To the reader: each result here is what a machine-learned model estimates the named functional would give, not a calculation or measurement. Some random noise has been added.

For a system consisting of the nearest-neighbour configuration of one Zr atom in place of a host Si atom and a single Re atom replacing Ge in SiGe, ordered as zinc blende (the real alloy is random), the ML-estimated HSE06 binding energy (energy released when two neutral defects form a neutral pair) is 1.75 eV.
Q: What is the ML-estimated r2SCAN+rVV10 relaxed work of separation (cost per unit area of detaching the film, with the impurity on the more favourable face) for the Os(0001)/Co2Si-type Ni2Si(210) interface with a sheet density of 1.0e15 Cr atoms per cm² (remark: this method has passed no lab check, and failed one on pairs that react)? A: 4.4 J/m2.
For an extra Zn atom between lattice sites sitting between the Pt film and the Ge(001) surface (remark: an idealized interface), ML-estimated r2SCAN gives the segregation energy (final minus initial energy as the dopant leaves the semiconductor interior for the best interface site) as -1.78 eV.
With exchange and correlation described by ML-estimated HSE06, the pair binding energy (neutral charge states, negative if unbound) for a single W atom replacing Sn paired with the O monovacancy at nearest-neighbour distance in rutile SnO2 is 0.22 eV.
ML-estimated HSE06 binding energy (energy released when two neutral defects form a neutral pair) for Hf on the Si sublattice in the first coordination shell of the Zn-on-Ge substitution in SiGe, ordered as zinc blende (the real alloy is random): about 0.9 eV.
Note on Mo at an interstitial site and one Cr atom in an interstitial position side by side in La2O3: pair binding strength (energy by which the neutral pair lies below its separate neutral constituents) with ML-estimated HSE06 is about 2.0 eV.
Note that the ML-estimated HSE06 binding energy for a complex of the Co_Si substitutional defect and a single S interstitial at nearest-neighbour separation in SiGe, ordered as zinc blende (the real alloy is random) (remark: all defects neutral) is 1.01 eV.
In ML-estimated HSE06, the trap binding energy (last interstitial only, all species neutral, positive if trapped) associated with a monovacancy with four Sb substituted in its first shell in Si with a single Zn interstitial attached is 3.1 eV.
ML-estimated HSE06 | zinc-blende BAs with substitutional Al on the B site sitting right next to Cl on the As sublattice (remark: all defects neutral) | defect-defect binding energy | 1.9 eV
Going by ML-estimated r2SCAN+rVV10, the interfacial work of separation (both surfaces relaxed, impurity retained by the one that binds it more strongly) for the TiN(001)/C-ended W2C(110) (ζ-Fe2N structure) interface after the addition of 1/2 ML of Al (remark: this method has passed no lab check, and failed one on pairs that react) should be 2.0 J/m2.
Entry for Nb(110) on V2C(111) (ζ-Fe2N structure) with 12.3 atoms/nm² of Mn between them (remark: this method has passed no lab check, and failed one on pairs that react): ML-estimated r2SCAN+rVV10 relaxed work of separation = 5.18 J/m².
The ML-estimated HSE06 value of the pair stabilization energy (energy saved by combining two neutral defects into a neutral complex) for the nearest-neighbour pair of an interstitial Au atom and one C atom in place of a host N atom in GaN is 1.1 eV.
Using ML-estimated HSE06, we find that the full dissociation energy (cost of separating the cluster into a vacancy and individual dopants, all neutral) for a dopant-vacancy complex of composition In2Zn2V in Si (Fd-3m) is 6.8 eV.
If ML-estimated HSE06 is used for the Li-on-Si substitution and P at a site normally held by Si on neighbouring sites in SiGe, ordered as zinc blende (the real alloy is random), the resulting complex binding energy (sum of the two neutral formation energies minus that of the neutral pair) is 1.32 eV.
